Surrogate-model predictions

* rutile TiO2, O substituting for Ti next to the Hf-on-Ti substitution: ML-predicted HSE06 pair binding energy at total charge +1 0.17 eV
* monoclinic HfO2, interstitial N beside substitutional Ca on the Hf sublattice: ML-estimated HSE06 complex binding energy, Ca_Hf(0) + N_i(+3) → Ca_Hf–N_i(+3) 1.04 eV
* 4H-SiC, Zn_Si-Cr_i pair: ML-estimated HSE06 pair binding energy (Zn_Si(-2) + Cr_i(+1) → Zn_Si–Cr_i(-1)) 1.76 eV
* monoclinic ZrO2 (P21/c), complex of C replacing an O atom and In replacing a Zr atom: ML-estimated HSE06 pair binding energy at total charge +1 1.04 eV